Values estimated by a neural network for materials that may not exist (not calculations)

At the ML-r2SCAN level, a-TeZrOx (Te:Zr = 57:43) (remark: a learned potential made the glass) shows an ε(0) of 18.
At the ML-r2SCAN level, a-Ti0.67Ta0.33O2.17 (remark: a learned potential made the glass) shows an ε(0) of 26.
At the ML-r2SCAN level, amorphous Al57Mg32Ti11 oxide (remark: a learned potential made the glass) shows an ε(0) of 10.
At the ML-r2SCAN level, amorphous As39Ge11Se27Te23 (remark: a learned potential made the glass) shows an ε(0) of 15.
According to ML-r2SCAN, a-Se0.79In0.21 (remark: a learned potential made the glass) has an ε(0) of 15.
According to ML-r2SCAN, amorphous silicon boron zirconium oxynitride (Si0.82B0.15Zr0.03O1.4N0.35) (remark: a learned potential made the glass) has an ε(0) of 4.7.
According to ML-r2SCAN, a-Se0.66Si0.24Ge0.1 (remark: a learned potential made the glass) has an ε(0) of 6.4.
At the ML-r2SCAN level, amorphous Ge32Ga15Ag8Te45 (remark: a learned potential made the glass) shows an ε(0) of 25.
According to ML-r2SCAN, amorphous Te79Al21 oxide (remark: a learned potential made the glass) has an ε(0) of 17.
According to ML-r2SCAN, a-Si0.42Hf0.4Pb0.18O1.82 (remark: a learned potential made the glass) has an ε(0) of 11.
According to ML-r2SCAN, amorphous Zn74In13Ge13 oxide (remark: a learned potential made the glass) has an ε(0) of 13.
According to ML-r2SCAN, amorphous silicon tantalum oxynitride (Si0.76Ta0.24O1.704N0.277) (remark: a learned potential made the glass) has an ε(0) of 6.5.
According to ML-r2SCAN, amorphous silicon phosphorus oxynitride (Si0.9P0.1O1.9N0.1) (remark: a learned potential made the glass) has an ε(0) of 4.1.
According to ML-r2SCAN, amorphous Hf59Ni41 oxynitride with 13% N (remark: a learned potential made the glass) has an ε(0) of 19.
According to ML-r2SCAN, a-Nb0.56Al0.24Zn0.2O1.96 (remark: a learned potential made the glass) has an ε(0) of 17.
At the ML-r2SCAN level, a-S0.87Ge0.08Si0.05 (remark: a learned potential made the glass) shows an ε(0) of 4.8.